Estimated by a model fitted to DFT

Compound & System & Method & E$_{bind}$ (Mo$_\text{Hf}^{1-}$ + Be$_\text{i}^{2+}$ ⇌ (Mo$_\text{Hf}$-Be$_\text{i}$)$^{1+}$, positive if bound) [eV] \\
\hline
m-HfO$_2$ & beryllium-molybdenum pair (Be$_\text{i}$–Mo$_\text{Hf}$) & estimated HSE06 & 1.04 \\